Estimated by a model fitted to DFT

We ran ML-predicted DFT-HSE06 on the Y-Ag pair (YSi–AgSi) in diamond cubic Si (remark: shallow levels aren't counted) and found that its E(0/−) - E_VBM is 0.87 eV. When the Zr-Li pair (ZrSi–LiSi) in alpha-quartz SiO2 [P3221, no. 154] is calculated with surrogate DFT-HSE06 (remark: shallow levels aren't counted), the E(+/0) - E_VBM is 1.57 eV.